(010)-oriented ZrSnSiO6 surface [C2/m, #12] / ML-r2SCAN / ionization energy 7.39 eV
Li4HfS4 [Pnma, #62] / ML-HSE06 / predicted band gap 4.26 eV
Zr3Al3Cu3Ru2Rh [C2/c] / ML-HSE06 / predicted band gap 0.00 eV
C2/c SrGeO3(100) on Pna21 CdP2(100), fit 2 / ML-r2SCAN+rVV10 with HSE06 band edges / valence offset (film less substrate) -3.01 eV
SrHf15Ti16Mn16 [P-3m1, #164] / ML-r2SCAN / bulk modulus 85 GPa
Sc5TiIn4 [P4/mmm, #123] / ML-r2SCAN / shear modulus 38.5 GPa
(3-1-21)-oriented CoRuSi2 surface [R3, #146] / ML-r2SCAN / work function 4.86 eV
Ba5SrS6 [C2/m, #12], phosphorus substitutional on sulfur (P_S), in the growth limit that most favours this defect / ML-r2SCAN with HSE06 band edges (remark: further charges may be stable) / formation energy with Fermi level in mid gap 1.12 eV